Values estimated by a neural network for real and hypothetical materials (not first-principles results)

According to ML-DFT-r2SCAN, ZrPtZn (space group Pnma) has a free-carrier plasma frequency of 3.61 eV. At the ML-DFT-r2SCAN level, the Al–Sc antisite pair in scandium aluminum nitride (ScAl3N4) (space group Cm) (charge: 0) shows an energy cost of swapping two nearby atoms of -0.77 eV. According to ML-r2SCAN+rVV10, two-layer BaAsS2F (remark: this method failed a lab check) has an ideal work of separation of 0.315 J/m^2. According to ML-DFT-r2SCAN, CCo2ScSi (space group Cmcm) has a bulk modulus K of 197 GPa.